LaAlO2(O2) (P21/m), (100) surface
functional: ML-r²SCAN
E$_{vac}$ − E$_{VBM}$: 5.61 eV